Machine-learning estimates, not calculations

Sn (101) (I4_1/amd)/Bi2O2Se (112) (I4/mmm) | estimated r2SCAN+rVV10 (remark: this method failed a lab check: work of separation) | work of separation 0.66 J/m²
LaH2 (110) (Fm-3m)/Ru5Si3 (110) (Pbam) | estimated r2SCAN+rVV10 | work of separation 2.73 J/m²
InNbO4 (010) (P2/c)/Sc2O3 (100) (Ia-3) | estimated r2SCAN+rVV10 | work of separation 1.36 J/m²
Fm-3m ZrO2(111) on R-3m KPrO2(0001) | estimated r2SCAN+rVV10 | work of separation 0.49 J/m²
Al (100) (Fm-3m)/CdSnAs2 (100) (I-42d) | estimated r2SCAN+rVV10 (remark: this method failed a lab check: work of separation) | work of separation 0.92 J/m²
Pd3Te2 (110) (Cmcm)/PtSn (10-11) (P6_3/mmc) | estimated r2SCAN+rVV10 | work of separation 2.11 J/m²
Sc5Si3 (0001) (P6_3/mcm)/Ag2BaSnS4 (100) (I222) | estimated r2SCAN+rVV10 (remark: this method failed a lab check: work of separation) | work of separation 2.3 J/m²
ScPt (111) (Pm-3m)/Ni2B (211) (I4/mcm) | estimated r2SCAN+rVV10 | work of separation 3.3 J/m²
RuAl (110) in contact with YVO4 (110) | estimated r2SCAN+rVV10 (remark: this method failed a lab check: a work of adhesion's change between two substrates) | work of separation 1.06 J/m²
BaZnF4 (010) (Cmc2_1)/SrH2 (001) (Pnma) | estimated r2SCAN+rVV10 | work of separation 0.56 J/m²
MoP (10-11) (P-6m2)/CuAlTe2 (110) (I-42d) | estimated r2SCAN+rVV10 (remark: this method failed a lab check: work of separation) | work of separation 1.75 J/m²
Th (111) (Fm-3m)/HfB2 (10-11) (P6/mmm) | estimated r2SCAN+rVV10 | work of separation 3.11 J/m²